Surrogate-model predictions

R32 Ni3Se2(10-11) on Cmc21 Sr2Nb2O7(010)
functional: estimated r2SCAN+rVV10
remark: this method failed a lab check: work of separation
work per unit area to separate the interface into two free surfaces: 0.44 J/m^2